Neural-network predictions for materials that may not exist

compound	space group	case	functional	remark	VBM depth below vacuum [eV]
Rb4ZrTe4	P42/nmc	(110) surface	ML-r2SCAN+rVV10	-	4.34
Ba2SrTeO6	Fm-3m	(311) surface	ML-DFT-r2SCAN	-	4.07
tetragonal ordered K0.25Na0.75N3	P422	(110)-oriented surface	ML-DFT-r2SCAN	-	5.06
trigonal uranium trioxide	P-3m1	(10-12)-oriented surface	ML-r2SCAN+rVV10	-	7.49
triclinic Cr3Mn3Na8F23	P-1	(120)-oriented surface	ML-r2SCAN+U	-	5.05
orthorhombic Li2SiS3	Cmc2_1	(100)-oriented surface	ML-r2SCAN+rVV10	-	6.14
Nd3FeGaS7	P63	(11-21) surface	ML-r2SCAN+rVV10	4f levels left out	4.65
rhombohedral In4BiLiS8	R3m	(0001)-oriented surface	ML-r2SCAN+rVV10	-	5.38
tetragonal TiIn2Ag2S4	P4_2/mcm	(100)-oriented surface	ML-r2SCAN+rVV10	-	5.35
orthorhombic AuK3As4	Pmmn	(110)-oriented surface	ML-DFT-r2SCAN	-	2.43
orthorhombic calcium metaniobate	Pbam	(010)-oriented surface	ML-DFT-r2SCAN	-	6.90
orthorhombic AgCs2I3	Pnma	(001)-oriented surface	ML-r2SCAN+rVV10	-	5.10